Output of a DFT surrogate for real and hypothetical materials (not calculations).

Calculations on Al2C2O2ScY (space group R-3m) with ML-r2SCAN (remark: without LO-TO splitting) yield a highest Γ-point phonon frequency of 763 cm-1.

With ML-r²SCAN+U, we obtain for MnAl2O4 (space group P3) (remark: without LO-TO splitting) a highest Γ-point phonon frequency of 851 cm-1.

With ML-r²SCAN+rVV10, we obtain for AsLiO3 (space group Pnna) (remark: without LO-TO splitting) a highest Γ-point phonon frequency of 881 cm-1.

With ML-PBEsol, we obtain for CaGa3TmTiN6 (space group P1) (remark: without LO-TO splitting) a highest Γ-point phonon frequency of 749 cm-1.

With ML-r2SCAN, we obtain for CaMgSn2 (space group I-42m) (remark: without LO-TO splitting) a highest Γ-point phonon frequency of 230 cm-1.

Calculations on Ca2N2Pd (space group P-3m1) with ML-HSE06 (remark: without LO-TO splitting) yield a highest Γ-point phonon frequency of 696 cm-1.

With ML-r2SCAN, we obtain for Ba4Cl2O20Rb2Sr2Ti7 (space group Fmm2) (remark: without LO-TO splitting) a highest Γ-point phonon frequency of 837 cm-1.

With ML-r²SCAN+rVV10, we obtain for Nb2Ni2Se2Te3 (space group Pmm2) (remark: without LO-TO splitting) a highest Γ-point phonon frequency of 284 cm-1.

With ML-r2SCAN, we obtain for NiF2 (space group Fm-3m) (remark: without LO-TO splitting) a highest Γ-point phonon frequency of 421 cm-1.

Calculations on AgAuF8PdZn (space group P-1) with ML-r²SCAN+rVV10 (remark: without LO-TO splitting) yield a highest Γ-point phonon frequency of 548 cm-1.

With ML-r2SCAN, we obtain for Ag2Ca3Pd (space group Cmmm) (remark: without LO-TO splitting) a highest Γ-point phonon frequency of 190 cm-1.

Calculations on CoF6MnZn (space group P4_2nm) with ML-r²SCAN+U (remark: without LO-TO splitting) yield a highest Γ-point phonon frequency of 507 cm-1.

With ML-r²SCANh, we obtain for BGa2O12P3 (space group P6_3/m) (remark: without LO-TO splitting) a highest Γ-point phonon frequency of 1410 cm-1.

With ML-r²SCAN+rVV10, we obtain for CaAg2SnS4 (space group I-42m) (remark: without LO-TO splitting) a highest Γ-point phonon frequency of 350 cm-1.

Calculations on Ba4SSe3 (space group P-43m) with ML-r2SCAN (remark: without LO-TO splitting) yield a highest Γ-point phonon frequency of 166 cm-1.

With ML-r²SCANh, we obtain for BiLiO3 (space group Pccn) (remark: without LO-TO splitting) a highest Γ-point phonon frequency of 672 cm-1.

Calculations on AmO6PtSr2 (space group P2_1/c) with ML-r2SCAN (remark: without LO-TO splitting) yield a highest Γ-point phonon frequency of 657 cm-1.

Calculations on Ba3IrSe9Ti2 (space group R-3m) with ML-r²SCAN+U (remark: without LO-TO splitting) yield a highest Γ-point phonon frequency of 302 cm-1.

Calculations on Mg2Na2PSb (space group P4mm) with ML-r2SCAN (remark: without LO-TO splitting) yield a highest Γ-point phonon frequency of 317 cm-1.

With ML-r2SCAN, we obtain for Ga2KS5Tl (space group R-3m) (remark: without LO-TO splitting) a highest Γ-point phonon frequency of 406 cm-1.

Calculations on BaZnMn(PO4)2 (space group P-1) with ML-r²SCAN+U (remark: without LO-TO splitting) yield a highest Γ-point phonon frequency of 1141 cm-1.

Calculations on Hf3O4 (space group Pm-3n) with ML-r2SCAN (remark: without LO-TO splitting) yield a highest Γ-point phonon frequency of 581 cm-1.

Calculations on Ca10O24P6Se (space group P-3) with ML-r2SCAN (remark: without LO-TO splitting) yield a highest Γ-point phonon frequency of 1137 cm-1.

Calculations on CoMg3O36V16 (space group I4) with ML-r2SCAN (remark: without LO-TO splitting) yield a highest Γ-point phonon frequency of 941 cm-1.

Calculations on Co3Cs2NaO8S2 (space group C2/c) with ML-r2SCAN (remark: without LO-TO splitting) yield a highest Γ-point phonon frequency of 1111 cm-1.

Calculations on Cd2Mg2O10RaTa2 (space group P-4m2) with ML-r²SCAN+U (remark: without LO-TO splitting) yield a highest Γ-point phonon frequency of 818 cm-1.

With ML-r²SCAN+U, we obtain for Hf15NbO32 (space group P-1) (remark: without LO-TO splitting) a highest Γ-point phonon frequency of 798 cm-1.

Calculations on Ga4In2Te9 (space group C2/c) with ML-r2SCAN (remark: without LO-TO splitting) yield a highest Γ-point phonon frequency of 232 cm-1.

With ML-r²SCAN+rVV10, we obtain for As2Fr4Hg (space group Cmmm) (remark: without LO-TO splitting) a highest Γ-point phonon frequency of 212 cm-1.

Calculations on Ba8Cu6I2O15 (space group P2_12_12_1) with ML-r²SCAN+U (remark: without LO-TO splitting) yield a highest Γ-point phonon frequency of 662 cm-1.

With ML-r2SCAN, we obtain for BCa3O9P3S3 (space group P1) (remark: without LO-TO splitting) a highest Γ-point phonon frequency of 1312 cm-1.

With ML-r2SCAN, we obtain for O12P3Ru2 (space group R-3c) (remark: without LO-TO splitting) a highest Γ-point phonon frequency of 1136 cm-1.